Estimated by a model fitted to DFT

Formula; Functional; Work of separation [J/m²]
NiB(010) with a Ti2InN(10-10) overlayer; estimated r²SCAN+rVV10; 2.34